Estimates, from a fitted model

# ML-estimated thermal conductivity [W/(m K)]; ML-estimated energy of formation [eV/atom]
Rb3AsSe4 (space group R3c) is 0.65, -0.96
BaSe2.7Yb0.3 is 0.79, -1.57
Mn0.97Mg0.002Cd0.003Fe0.02CO3 (space group R-3c) is 4.50, -1.83
DyB3P4O16 is 4.23, -2.81
potassium barium tungsten oxide (K6BaW4O16) is 1.29, -2.43
CsLa(WO4)2 is 2.13, -2.68
silver rhodium selenide (AgRhSe2) is 1.25, -0.35
magnesium nickel antimonide (MgNiSb) is 59, -0.41
ZrCl0.3H0.7O0.43 is 12.2, -1.72
EuTbSe2SO6 is 2.53, -2.29
lithium holmium aluminum fluoride (LiHo0.2Al0.8F4) is 3.93, -3.79
LiNi0.175Co0.075Al0.25Mn0.5O2 is 3.44, -2.28
Ba4Tl12Hf3Se3S13 is 0.399, -1.21
Se22Cr is 1.32, -0.04
intermetallic Y2Ga3Rb6 is 4.62, -0.14
Ba1.88Ta15O31.95S0.05 is 2.53, -2.96
lithium phosphide (Li3P7) (space group P2_12_12_1) is 4.72, -0.44
KAg2I3 is 0.187, -0.76
GaNiSb is 39.5, -0.35
Ba3Tl2Ag12Se6S4 is 0.224, -0.67
Au2Si2Y is 29.2, -0.56
indium niobium sulfide (InNbS4) (space group P2/c) is 1.76, -0.87
CuBiOCl2 is 0.79, -1.02
SnPbS1.3O0.7 is 0.68, -0.80
AgPSO is 0.76, -0.81
SrGe2PdO6 is 3.58, -2.03
CdSiSb2 (space group I-42d) is 4.58, -0.03
Li0.8Ag0.2InO2 (space group Pna21) is 3.25, -1.84
Sr3Bi2(OH)12 (space group Ia-3d) is 0.95, -1.52
zinc manganese tin phosphide (Zn0.95Mn0.05SnP2) is 6.9, -0.29
Y2Pb2O7 is 1.76, -2.36
titanium sulfide (Ti3S4) (space group C2/m) is 3.16, -1.57